Estimates for ideal, clean interfaces

surrogate r2SCAN+rVV10 predicts that Im-3m Ir3Ge7(110) on R-3m PtCoO2(01-12) has a work of separation of 1.9 J m-2.